Values estimated by a neural network for known or invented materials.

At the ML-r2SCAN level, IrSnBaO6 in P-31c, #163 (at 300 K) shows an isotopically pure lattice thermal conductivity of 4.4 W/(m K).
At the ML-r2SCAN level, SnPt3O8 in Cmme (temperature: 300) shows a mean lattice thermal conductivity with one isotope of each element at 300 K by the Boltzmann equation in r2SCAN of 54 W/(m K).
At the ML-r²SCAN+rVV10 level, AuCaBaAs in F-43m, #216 (at 300 K) shows an isotopically pure lattice thermal conductivity of 0.82 W/(m K).
According to ML-r2SCAN, Ra2TeO5 in Pnma, #62 (temperature: 300) has a mean lattice thermal conductivity with one isotope of each element at 300 K by the Boltzmann equation in r2SCAN of 1.49 W/(m K).
At the ML-r2SCAN level, Ga2CaO4 in Cmcm, #63 (at 300 K) shows an isotopically pure lattice thermal conductivity of 5.3 W/(m K).
At the ML-r2SCAN level, Re2MoCa2O12 in C2/c, #15 (temperature: 300) shows a mean lattice thermal conductivity with one isotope of each element at 300 K by the Boltzmann equation in r2SCAN of 1.16 W/(m K).
According to ML-r2SCAN, BaCa2Sn3Se3O18 in P312 (temperature: 300) has a mean lattice thermal conductivity with one isotope of each element at 300 K by the Boltzmann equation in r2SCAN of 4.8 W/(m K).
At the ML-r²SCAN+rVV10 level, CdRb2SiSe4 in Pca2_1, #29 (temperature: 300) shows a mean lattice thermal conductivity with one isotope of each element at 300 K by the Boltzmann equation in r2SCAN of 0.42 W/(m K).
According to ML-r2SCAN, W2La2Ca3Sr3N10 in P2/c, #13 (at 300 K) has an isotopically pure lattice thermal conductivity of 2.08 W/(m K).
According to ML-r2SCAN, Sr9B8O7N12 in Pm (at 300 K) has an isotopically pure lattice thermal conductivity of 1.76 W/(m K).
According to ML-r2SCAN, ULi6O6 in R-3m, #166 has a mean lattice thermal conductivity with one isotope of each element at 300 K by the Boltzmann equation in r2SCAN of 11.6 W/(m K).
According to ML-r2SCAN, Al4Pr2O9 in P-1, #2 has a mean lattice thermal conductivity with one isotope of each element at 300 K by the Boltzmann equation in r2SCAN of 3.4 W/(m K).
At the ML-r²SCAN+rVV10 level, NdKS2 in R-3m, #166 (at 300 K) shows an isotopically pure lattice thermal conductivity of 4.6 W/(m K).
At the ML-r²SCAN+rVV10 level, YTlS2 in R-3m, #166 (at 300 K) shows an isotopically pure lattice thermal conductivity of 2.11 W/(m K).
At the ML-r²SCAN+U level, NiSnF6 in R-3, #148 (at 300 K) shows an isotopically pure lattice thermal conductivity of 7.9 W/(m K).
According to ML-r²SCAN+rVV10, Ga2NiSe4 in P-3m1, #164 (at 300 K) has an isotopically pure lattice thermal conductivity of 10.9 W/(m K).
According to ML-r2SCAN, Y2CS in R3m, #160 (at 300 K) has an isotopically pure lattice thermal conductivity of 11.8 W/(m K).
At the ML-r2SCAN level, Y4Ca11BaO16F4 in P422, #89 (at 300 K) shows an isotopically pure lattice thermal conductivity of 3.9 W/(m K).
At the ML-r2SCAN level, CrInMgSe4 in Imma, #74 (at 300 K) shows an isotopically pure lattice thermal conductivity of 5.6 W/(m K).
At the ML-r2SCAN level, NbZr3Y3Ba2O15 in P3c1, #158 shows a mean lattice thermal conductivity with one isotope of each element at 300 K by the Boltzmann equation in r2SCAN of 1.64 W/(m K).
According to ML-r2SCAN, Rb2SeC2N4 in C2/c, #15 (at 300 K) has an isotopically pure lattice thermal conductivity of 0.67 W/(m K).
At the ML-r2SCAN level, Ge5W8O22 in P63/m shows a mean lattice thermal conductivity with one isotope of each element at 300 K by the Boltzmann equation in r2SCAN of 6.8 W/(m K).
At the ML-r²SCAN+rVV10 level, Ga2Mg2PN5 in Pna2_1, #33 (at 300 K) shows an isotopically pure lattice thermal conductivity of 46 W/(m K).
According to ML-r²SCAN+U, Zr6PaGdO16 in I-4m2, #119 (at 300 K) has an isotopically pure lattice thermal conductivity of 2.45 W/(m K).